Surrogate-model predictions

Mo2GaC(0001) with a HfMo2(110) overlayer by ML-estimated r2SCAN+rVV10 => work of separation 5.1 J/m²